Output of a DFT surrogate (not calculations):

Formula; Functional; Remark; Threshold voltage shift ΔV_th [V]
(Al,Ta)O_x-inserted amorphous SiO2/HfO2 (inserted cations: 50% Al, 50% Ta); ML-r²SCAN; "a learned potential made the glass; this method failed a lab check; the HfO2 is largely crystalline"; 0.065
amorphous SiO2/HfO2 with an oxide layer of 75% Nb and 25% Na; ML-r²SCAN; "a learned potential made the glass; this method failed a lab check; the HfO2 is largely crystalline"; -0.650